# Approximate values from a learned model for possibly hypothetical materials

GdMg5Zn14Au2 [#226]
functional: ML-r2SCAN
Poisson's ratio (μ): 0.273

Li6Ti3Nb7Al9Ga13 [P-4m2]
functional: ML-r2SCAN
Poisson's ratio (μ): 0.211

Mo2CrSn2 [P4/mbm]
functional: ML-r2SCAN
Poisson's ratio (μ): 0.321

TlBi2Te4 [#166]
functional: ML-r²SCAN+rVV10
Poisson's ratio (μ): 0.328

ScRhY2 [P4/mmm]
functional: ML-r2SCAN
Poisson's ratio (μ): 0.312

Lu2ZrTa2Ga3Fe4Ge3 [#119]
functional: ML-r2SCAN
Poisson's ratio (μ): 0.262

Na2Nd2Ge3 [#63]
functional: ML-r2SCAN
Poisson's ratio (μ): 0.218

SiGaRuO6 [#15]
functional: ML-r²SCAN+U
Poisson's ratio (μ): 0.260

Cd(VO)2(AsO4)2 [#43]
functional: ML-r²SCAN+U
Poisson's ratio (μ): 0.285

Ba3Ra3Ga2Ge2O4 [#44]
functional: ML-r2SCAN
Poisson's ratio (μ): 0.272

Ce2ZrSe5 [Pnma]
functional: ML-r2SCAN
Poisson's ratio (μ): 0.278

La2Pt12As7 [#174]
functional: ML-r2SCAN
Poisson's ratio (μ): 0.409

SiSn6Sb4Au [#115]
functional: ML-r2SCAN
Poisson's ratio (μ): 0.341

Hf4Cu3Ni6Ir7 [#59]
functional: ML-r2SCAN
Poisson's ratio (μ): 0.311

C6H18Cl2O6P2Pd [Cc]
functional: ML-r²SCAN+rVV10
Poisson's ratio (μ): 0.299

C13H23N3B3 [#1]
functional: ML-r²SCAN+rVV10
Poisson's ratio (μ): 0.296

MnFe5Zn4 [#123]
functional: ML-r2SCAN
Poisson's ratio (μ): 0.323

Sr3Ga4Zn7 [#12]
functional: ML-r2SCAN
Poisson's ratio (μ): 0.249

LiGd(CO3)2 [#2]
functional: ML-r2SCAN
Poisson's ratio (μ): 0.304

Cr2Bi3Sb3S12 [Pnnm]
functional: ML-r2SCAN
Poisson's ratio (μ): 0.228

CaIn2Mo9O18 [Cmmm]
functional: ML-r2SCAN
Poisson's ratio (μ): 0.352

YRhGa [Imma]
functional: ML-r2SCAN
Poisson's ratio (μ): 0.316

LaMg4In [#189]
functional: ML-r2SCAN
Poisson's ratio (μ): 0.268

Sr4Zn4N [#139]
functional: ML-r2SCAN
Poisson's ratio (μ): 0.273